hexagonal K$_{2}$Hf$_{3}$Te$_{7}$ (P6$_{3}$/m), (0001) facet; ML-r2SCAN+rVV10; ionization energy: 2.70 eV
orthorhombic Nb$_{2}$SiO$_{7}$ (F222), (001) facet, from the bulk band edges; ML-HSE06; ionization energy: 9.36 eV
monoclinic Rb$_{3}$KU$_{2}$S$_{6}$ (Cm); ML-r2SCAN+rVV10; formation energy: -1.70 eV/atom
monoclinic Al$_{9}$Sb$_{7}$Te$_{3}$ (Cm), (001) facet; ML-r2SCAN+rVV10; ionization energy: 5.15 eV
monoclinic CsLiZn$_{12}$Al$_{2}$ (Cm), (010) facet; ML-r2SCAN; work function: 3.59 eV
VPt$_{2}$ contact to ZnSe(001); ML-r2SCAN with HSE06 band edges (remark: this method failed a lab check); electron barrier: 1.33 eV
amorphous Ge25As7Se68; an ML model of a learned potential; density: 3.93 g/cm³
hexagonal zirconium (P6$_{3}$/mmc), isolated Pt solute atom; ML-r2SCAN; heat of solution from its element: -1.28 eV
monoclinic Ba$_{2}$Sc$_{2}$(B$_{2}$O$_{5}$)(BO$_{3}$)$_{2}$ (C2/c), Se atom occupying an O lattice site ($\mathrm{Se_{O}}$); ML-HSE06 (remark: further charges may be stable); transition level above valence band (0/-1): 4.63 eV
Al$_{17.4}$W$_{11}$Bi$_{5}$O$_{66.6}$ glass; ML-r2SCAN+rVV10 (remark: a learned potential made the glass); density: 5.30 g/cm³
trigonal KCaGd$_{3}$Pm$_{2}$O$_{5}$Cl$_{6}$ (P31m); ML-r2SCAN (remark: 4f levels left out); estimated band gap: 0.60 eV
triclinic Fe$_{2}$Mo$_{2}$O$_{7}$ (P$\bar{1}$); ML-r2SCAN+U; estimated band gap: 1.01 eV
KAs(010) with a LiB$_{3}$O$_{5}$(100) overlayer; ML-r2SCAN+rVV10 with HSE06 band edges; valence offset (film less substrate): -5.94 eV
InGa7N8 (F-43m), Ga and In on each other's sites, charge: 0; ML-r2SCAN; energy to exchange two nearby atoms: -0.47 eV
triclinic Cu$_{4}$BiB$_{4}$TeS$_{6}$ (P$\bar{1}$), temperature: 300; ML-r2SCAN; mean lattice thermal conductivity with one isotope of each element at 300 K by the Boltzmann equation in r2SCAN: 1.70 W/(m K)
rhombohedral Al$_{3}$O$_{3}$(NbO$_{4}$) (R3m); ML-r2SCAN (remark: without LO-TO splitting); highest zone-center phonon frequency: 1009 cm-1